Provenance: each value below was estimated by a machine-learned model emulating the named method, and none was calculated or measured. Some random noise has been added.

The pairwise binding energy obtained with ML-predicted HSE06 for a single Ti interstitial and one vanadium atom in an interstitial position side by side in Ge (remark: all defects neutral) is about 1.4 eV.
Our ML-predicted HSE06 estimate of the association energy (energy released on pairing, with all species neutral) for one Nb atom in place of a host Ge atom in the first coordination shell of Co at an interstitial site in germanium is about 1.06 eV.
For the vacancy-centred In3V cluster in Ge (Fd-3m) with an extra Ta atom between lattice sites attached (remark: all defects neutral), ML-predicted HSE06 gives the interstitial-to-cluster binding energy as 1.83 eV.
The pair binding energy (neutral charge states, negative if unbound) that ML-predicted HSE06 assigns to a complex of substitutional La on the Ge site and one S atom in place of a host Ge atom at nearest-neighbour separation in Ge (Fd-3m) is 3.24 eV.
With the ML-predicted HSE06 functional, the binding energy for substitutional Ga on the Ge site paired with Ca on the Ge sublattice at nearest-neighbour distance in Ge (remark: all defects neutral) works out to 0.5 eV.
Checked the ML-predicted HSE06 incremental interstitial binding energy for the Cl_i defect bound to the Zn3V complex in Si (remark: all defects neutral) and got about 5.3 eV.
If you need the sequential binding energy (energy with which the preformed neutral cluster holds one further neutral interstitial) for a single Si4V defect in Ge after capturing Ru at an interstitial site, ML-predicted HSE06 gives 4.8 eV.
The defect binding energy (pair and separate parts all uncharged, positive means bound) that ML-predicted HSE06 assigns to one Br atom in place of a host Si atom and a single Pd atom replacing Ge side by side in SiGe, ordered as zinc blende (the real alloy is random) is about 2.17 eV.
